Surrogate-model predictions

With ML-estimated r²SCAN+rVV10, we obtain for Fm-3m barium telluride (100) covered by Pnma nickel germanide (001) (remark: this method failed a lab check: work of separation) a work per unit area to separate the interface into two free surfaces of 0.74 J/m2.